Estimates for ideal, clean interfaces

orthorhombic NiSb2 (110) with a hexagonal Hf5Al3N (10-10) overlayer / estimated r²SCAN+rVV10 / work of separation W_sep 2.87 J m-2
Ti-terminated Ti2AlC (0001)/Ru (0001) interface / estimated r²SCAN+rVV10 (remark: this method has passed no lab check, and failed one on pairs that react) / work of separation W_sep 5.64 J m-2
tetragonal PbTiO3 (210) with a rhombohedral RbLuS2 (10-14) overlayer / estimated r²SCAN+rVV10 / work of separation W_sep 1.5 J m-2
cubic ThO2 (110) with a hexagonal NbN (10-10) overlayer / estimated r²SCAN+rVV10 (remark: this method failed a lab check: work of separation) / work of separation W_sep 0.92 J m-2
hexagonal SrIn2P2 (0001) with a cubic VN (100) overlayer / estimated r²SCAN+rVV10 (remark: this method failed a lab check: work of separation) / work of separation W_sep 1.38 J m-2
P63/mmc Ru2B3(10-12) on I41/amd ZrSiO4(110) / estimated r²SCAN+rVV10 (remark: this method failed a lab check: work of separation) / work of separation W_sep 1.17 J m-2
orthorhombic Ag2BaSnSe4 (001) with a cubic ThN (100) overlayer / estimated r²SCAN+rVV10 (remark: this method failed a lab check: work of separation) / work of separation W_sep 1.59 J m-2
hexagonal LiPd (10-11) with a cubic ScRh3 (111) overlayer / estimated r²SCAN+rVV10 / work of separation W_sep 3 J m-2
orthorhombic TlAgTe (101) with a cubic PrB6 (111) overlayer / estimated r²SCAN+rVV10 (remark: this method failed a lab check: work of separation) / work of separation W_sep 0.66 J m-2
trigonal Li2CeP2 (0001) with an orthorhombic MoGe2 (001) overlayer / estimated r²SCAN+rVV10 (remark: this method failed a lab check: work of separation) / work of separation W_sep 1.53 J m-2
orthorhombic YAlO3 (110) with a cubic LaB6 (111) overlayer / estimated r²SCAN+rVV10 (remark: this method failed a lab check: work of separation) / work of separation W_sep 1.13 J m-2
SiO2 (101) (P43212) with a cubic TbMg (100) overlayer / estimated r²SCAN+rVV10 (remark: this method failed a lab check: work of separation) / work of separation W_sep 3.16 J m-2
P63/mmc Hf(0001) on Cmcm ZrSi(111) / estimated r²SCAN+rVV10 / work of separation W_sep 3.29 J m-2
hexagonal Mg (0001) with a cubic Ag (100) overlayer / estimated r²SCAN+rVV10 / work of separation W_sep 1.87 J m-2
hexagonal Re (0001) with a cubic LuMg (110) overlayer / estimated r²SCAN+rVV10 / work of separation W_sep 3.66 J m-2
P3121 Te(10-10) on P42/mnm FeGa3(101) / estimated r²SCAN+rVV10 / work of separation W_sep 1.69 J m-2
Fm-3m ThSe(100) on P42/mnm CrO2(100) / estimated r²SCAN+rVV10 / work of separation W_sep 3.21 J m-2
cubic K2S (111) with a hexagonal V2AlC (0001) overlayer / estimated r²SCAN+rVV10 (remark: this method failed a lab check: work of separation) / work of separation W_sep 0.52 J m-2
Pm-3m ErMg(110) on P42/mnm TiO2(110) / estimated r²SCAN+rVV10 (remark: this method failed a lab check: work of separation) / work of separation W_sep 2.88 J m-2
orthorhombic Bi2GeO5 (100) with a cubic PdCu3 (110) overlayer / estimated r²SCAN+rVV10 (remark: this method failed a lab check: work of separation) / work of separation W_sep 1.4 J m-2
tetragonal NbGa3 (101) with a tetragonal TaO2 (100) overlayer / estimated r²SCAN+rVV10 / work of separation W_sep 2.01 J m-2
tetragonal NbRu (101) with a cubic Pt (100) overlayer / estimated r²SCAN+rVV10 / work of separation W_sep 5.47 J m-2
cubic HoTl (110) with an orthorhombic TiGe2 (111) overlayer / estimated r²SCAN+rVV10 / work of separation W_sep 2.04 J m-2
cubic ThRh3 (100) with a cubic CoSi (100) overlayer / estimated r²SCAN+rVV10 / work of separation W_sep 4.57 J m-2